| formula | space group | system | functional | energy to exchange two nearby atoms [eV] |
|---|---|---|---|---|
| ruthenium oxide | No. 136 | Ru_O + O_Ru antisite pair, charge: 0 | ML-DFT (r2SCAN) | 8.6 |
| Zn2Sb3Pd | No. 71 | Pd_Sb + Sb_Pd antisite pair, charge: 0 | ML-DFT (r2SCAN) | 1.4 |
| Ba4IrO6 | R-3c | Ba and Ir on each other's sites, charge: 0 | ML-DFT (r2SCAN) | 3.7 |
| ScAuGa | Pnma | Au and Ga on each other's sites, charge: 0 | ML-DFT (r2SCAN) | 0.7 |